Estimated by a model fitted to DFT

formula	case	method	result
θ-Al2O3	complex of a Nb atom occupying an Al site and a vacancy on the O site	estimated HSE06	binding energy of the +2 complex 0.68 eV
In0.5Ga0.5As, with In and Ga in alternate (001) planes (the real alloy is mostly random)	Hf on In's site next to W on In's site	ML-predicted HSE06	binding energy of the pair in charge state +1 -0.16 eV